Q: What does ML-DFT-r2SCAN give for Ag2Rh3Zn7 (space group P2/m)?
A: The formation energy is -0.27 eV per atom.

Task: estimate the ML-DFT-r2SCAN result for ordered HgW₀.₅Mo₀.₅O₄ (space group Pc).
Answer: formation energy -1.63 eV per atom

Task: estimate the ML-DFT-r2SCAN result for Sn₂NiMoO₆ (space group R3).
Answer: formation energy -1.59 eV per atom

Task: estimate the ML-DFT-r2SCAN result for Nb₃Cu₂Re₂Mo₃C₅ (space group I4/mmm).
Answer: formation energy -0.23 eV per atom

Q: What does ML-r2SCAN+rVV10 give for NaVBr₆ (space group C2/c)?
A: The formation energy is -1.00 eV per atom.

Q: What does ML-PBE0 give for Ag₈Ge(BC₄N₄)₇(CN)₄ (space group Cm)?
A: The formation energy is 0.26 eV per atom.

Q: What does ML-DFT-r2SCAN give for CoPtAl (space group P-6m2)?
A: The formation energy is -0.55 eV per atom.

Task: estimate the ML-DFT-r2SCAN result for CaY₃Ni₁₄ (space group R3m).
Answer: formation energy -0.28 eV per atom

Q: What does ML-DFT-r2SCAN give for Au₂ZnP₂ (space group P6/mmm)?
A: The formation energy is -0.01 eV per atom.

Q: What does ML-r2SCAN+rVV10 give for MgY₁₄HfON₁₅ (space group P4/mmm)?
A: The formation energy is -2.09 eV per atom.

Task: estimate the ML-DFT-r2SCAN result for NaEuCu₂F₈ (space group I422).
Answer: formation energy -2.78 eV per atom

Task: estimate the ML-DFT-r2SCAN result for Ge₉FeCo₈Al₁₈ (space group C2/m).
Answer: formation energy -0.26 eV per atom

Task: estimate the ML-DFT-PBEsol result for Pr₄Ti₂InCo₃Si₂N₇ (space group P4/mmm).
Answer: formation energy -1.25 eV per atom

Task: estimate the ML-rev-vdW-DF2 result for K₄Rb₂Sn₆Te₃O₆ (space group Pm).
Answer: formation energy -1.22 eV per atom

Q: What does ML-r2SCAN+rVV10 give for BiZnAs (space group P-3m1)?
A: The formation energy is 0.02 eV per atom.

Q: What does ML-r2SCAN+rVV10 give for CsPuP₂S₇ (space group P2₁/c)?
A: The formation energy is -1.07 eV per atom.